Machine-learning estimates, not calculations

Compound & Space group & System & Functional & Result \\
\hline
α-Al2O3 & R-3c & Ga on Al's site next to interstitial vanadium (V, which isn't a vacancy) & ML-HSE06 hybrid DFT & binding energy (positive if they attract) (between neutral defects) 0.76 eV \\
bulk hexagonal BN & - & one W atom in place of a host B atom paired with F on the N sublattice at nearest-neighbour distance & ML-HSE06 & binding energy for F_N(0) + W_B(0) → F_N–W_B(0) 3.38 eV \\
wurtzite ZnO & - & Re on Zn's site next to interstitial Cu & ML-HSE06 & energy released by the reaction Re_Zn(+1) + Cu_i(+1) + e⁻ → Re_Zn–Cu_i(+1) -0.03 eV \\
In0.5Ga0.5As, with In and Ga in alternate (001) planes (the real alloy is mostly random) & - & Zn occupying one In site with Mn at a site normally held by In as its nearest neighbour & surrogate HSE06 & stabilization energy of the pair in Mn_In(-1) + Zn_In(-1) → Mn_In–Zn_In(-2) -0.29 eV \\
α-quartz SiO2 & P3221 & N on O's site next to Sc on Si's site & ML-predicted HSE06 & complex binding energy, N_O(+1) + Sc_Si(0) → N_O–Sc_Si(+1) 2.08 eV \\
wurtzite BeO & - & complex of Cl at an interstitial site and substitutional Hf on the Be site at nearest-neighbour separation & ML-predicted HSE06 & binding energy (attraction positive) for Hf_Be(0) + Cl_i(-1) → Hf_Be–Cl_i(-1) 2.17 eV \\
α-GaN & - & complex of Te at a site normally held by N and substitutional Ge on the Ga site at nearest-neighbour separation & estimated HSE06 & energy released by the reaction Ge_Ga(+1) + Te_N(+1) → Ge_Ga–Te_N(+2) -0.57 eV \\
HfO2 & Pca21 & P on O's site next to Y on Hf's site & ML-HSE06 & binding energy (positive if they attract) (P_O(+1) + Y_Hf(-1) → P_O–Y_Hf(0)) 0.33 eV \\